Estimated by a model fitted to DFT

When Be on the Zr site adjacent to Cl on the O site in baddeleyite (zirconium oxide) is calculated with ML-estimated HSE06, the binding energy (positive if they attract) (Be_Zr(0) + Cl_O(+1) → Be_Zr–Cl_O(+1)) is 2.09 eV.
We ran surrogate HSE06 on C on the O site adjacent to Mo on the Ti site in anatase (titania) and found that its binding energy (positive if they attract) (Fermi level at the conduction band's bottom) is 0.43 eV.
We ran ML-estimated HSE06 on F on the N site adjacent to the Cu interstitial in hexagonal gallium(III) nitride and found that its binding energy (positive if they attract) (between neutral defects) is 1.27 eV.
When Ga on the O site adjacent to the Cr interstitial in periclase (magnesia) is calculated with ML-HSE06, the binding energy (positive if they attract) (Ga_O(-1) + Cr_i(+1) → Ga_O–Cr_i(0)) is 1.47 eV.